# Surrogate-model predictions for real and hypothetical materials (not first-principles results)

ML-r²SCAN with HSE06 band edges run on GaP(110)–LaCu2 interface (remark: this method failed a lab check) finished: n-type Schottky barrier height = 1.16 eV
ML-r²SCAN with HSE06 band edges run on RhSb on H-terminated diamond(111) (remark: this method failed a lab check) finished: n-type Schottky barrier height = 4.88 eV
ML-r²SCAN with HSE06 band edges run on VPd2 on InAs(001) (remark: this method failed a lab check) finished: n-type Schottky barrier height = -0.31 eV
ML-r²SCAN with HSE06 band edges run on AlN(0001)–MgAg interface (remark: this method failed a lab check) finished: n-type Schottky barrier height = 2.45 eV